Surrogate-model predictions

According to ML-predicted r2SCAN+rVV10, Fd-3m YRh2(111) on Pnma YAlO3(110) (remark: this method failed a lab check: work of separation) has a work of separation of 2.47 J/m².

At the ML-predicted r2SCAN+rVV10 level, TiSi2-type RuAl2(001) grown on cubic GaAs(100) shows a work of separation of 1.84 J/m².

According to ML-predicted r2SCAN+rVV10, the interface between TiAl(101) and Nb2C(0001) (anti-CdI2 structure) (remark: this method has passed no lab check, and failed one on pairs that react) has a work of separation of 4.33 J/m².

At the ML-predicted r2SCAN+rVV10 level, trigonal V6C5(0001) grown on D03 LaMg3(111) shows a work of separation of 3.31 J/m².

At the ML-predicted r2SCAN+rVV10 level, orthorhombic IrGe(101) grown on rhombohedral RbDyS2(0001) (remark: this method failed a lab check: work of separation) shows a work of separation of 0.43 J/m².

At the ML-predicted r2SCAN+rVV10 level, P-6m2 NbN(10-12) on P-6m2 WC(10-10) shows a work of separation of 4.77 J/m².

According to ML-predicted r2SCAN+rVV10, C40 TaGe2(0001) grown on α-Pa(101) has a work of separation of 3.59 J/m².

According to ML-predicted r2SCAN+rVV10, cubic NbO(100) grown on ZrSi2-type HfGe2(010) has a work of separation of 3.48 J/m².

At the ML-predicted r2SCAN+rVV10 level, Pnma Ir3Si4(100) on I-42d MgGeAs2(100) (remark: this method failed a lab check: work of separation) shows a work of separation of 2.13 J/m².

At the ML-predicted r2SCAN+rVV10 level, P6/mmm VB2(10-12) on I4/mmm Ba2ZrO4(001) (remark: this method failed a lab check: work of separation) shows a work of separation of 1.35 J/m².

According to ML-predicted r2SCAN+rVV10, AlB2-type YSi2(10-10) grown on rhombohedral MnTiO3(01-12) (remark: this method failed a lab check: work of separation) has a work of separation of 1.13 J/m².

According to ML-predicted r2SCAN+rVV10, cubic Nb3Pt(111) grown on tetragonal CoPt(101) has a work of separation of 4.07 J/m².

At the ML-predicted r2SCAN+rVV10 level, cubic CoSi(111) grown on rock-salt TbTe(100) shows a work of separation of 2.08 J/m².

According to ML-predicted r2SCAN+rVV10, fcc Pt(111) grown on TiSi2-type RuAl2(101) (remark: this method failed a lab check: work of separation) has a work of separation of 4.86 J/m².

At the ML-predicted r2SCAN+rVV10 level, Pm-3m YAg(110) on P-6m2 TaN(11-20) shows a work of separation of 3.77 J/m².

According to ML-predicted r2SCAN+rVV10, tetragonal Ba2Nb5O9(001) grown on cubic SrTl(110) has a work of separation of 1.22 J/m².